Estimates, from a fitted model

For each compound: ML-estimated modulus of rigidity [GPa]; ML-estimated elastic modulus [GPa]
Al2BaNd2S7 30, 75
AlCoTi2 67, 173
Ti2AlC0.3N0.7 (space group P6_3/mmc) 120, 289
Mn1.68Cd0.75Fe0.47Ca0.12Al1.98Ge3O12 75, 189
Mn3Al2(SnO4)3 75, 190
Nb2Se5 25, 63
Ba12InH4N18 22, 55
La2Ti0.3Zr1.7O7 80, 215
AlHS2 19, 47.1
NdTe6Mo3 35, 88
Al6P 40, 104
FeAgSe4 21, 54
ScNO4 28, 74
Pt0.98Sn0.02Se2 29, 72
Co0.976Fe0.011Ca0.003Mg0.001CO3 57, 142
YbMn2InBi (space group P-3m1) 30, 76
Er0.96Ho0.04 28, 70
SmFeS2ClO6 26, 65
Er10OsCd3 (space group P6_3/mmc) 31, 81
Ta2Cd4Se9 13, 35.0
Sm2GeNiO6 80, 209
Br4Pt 8, 22.4
Sn0.4Pb0.65Se0.6S0.35 25, 62
MgMn2P2S6 21, 53